Machine-learning estimates, not calculations

estimated DFT-r2SCAN gives indium hopping between interstitial positions in β-Si3N4 (space group P63/m) (+3 charge state) a migration barrier of 0.17 eV. surrogate DFT-HSE06 predicts that the cobalt–vacancy pair moving on the carbon sublattice in 4H-SiC (space group P63mc) (+2 charge state) has a migration barrier of 5.08 eV. ML-predicted DFT-HSE06 gives phosphorus hopping between interstitial positions in ordered crystalline ZnGaInO4 (space group P2/m) (+3 charge state) a migration barrier of 1.63 eV. ML-DFT-r2SCAN gives the selenium–vacancy pair moving on the oxygen sublattice in bixbyite Sc2O3 (space group Ia-3) (neutral) a migration barrier of 3.16 eV. estimated DFT-r2SCAN predicts that carbon hopping between interstitial positions in bixbyite In2O3 (space group Ia-3) (+4 charge state) has a migration barrier of 1.7 eV. ML-estimated DFT-r2SCAN gives C migration by the interstitial mechanism in GaAs (space group F-43m) (zinc-blende, charge +2) a migration barrier of 1 eV. ML-predicted DFT-r2SCAN gives the rhenium–vacancy pair moving on the zirconium sublattice in tetragonal ZrO2 (space group P42/nmc) (-1 charge state) a migration barrier of 3.54 eV. ML-predicted DFT-HSE06 predicts that silicon hopping between interstitial positions in zinc-blende ZnTe (space group F-43m) (neutral) has a migration barrier of 0.55 eV. ML-predicted DFT-r2SCAN predicts that Br migration by the interstitial mechanism in MgO (space group Fm-3m) (rock-salt, charge +3) has a migration barrier of 2.3 eV. estimated DFT-r2SCAN gives helium hopping between interstitial positions in ordered zinc-blende In0.5Ga0.5As (space group P-4m2) (+2 charge state) a migration barrier of 0.66 eV. surrogate DFT-r2SCAN predicts that Ta migration by the interstitial mechanism in LaAlO3 (space group R-3c) (rhombohedral, charge +1) has a migration barrier of 1.52 eV. ML-estimated DFT-HSE06 predicts that ruthenium hopping between interstitial positions in diamond-cubic C (space group Fd-3m) (+1 charge state) has a migration barrier of 3.31 eV. estimated DFT-HSE06 gives zirconium hopping between interstitial positions in zinc-blende ZnSe (space group F-43m) (+4 charge state) a migration barrier of 1.81 eV. ML-predicted DFT-HSE06 predicts that boron hopping between interstitial positions in rutile GeO2 (space group P42/mnm) (+3 charge state) has a migration barrier of 1.05 eV. estimated DFT-HSE06 predicts that carbon hopping between interstitial positions in zinc-blende CdTe (space group F-43m) (+4 charge state) has a migration barrier of 1.3 eV. ML-estimated DFT-HSE06 gives barium hopping between interstitial positions in β-Ga2O3 (space group C2/m) (+2 charge state) a migration barrier of 1.03 eV.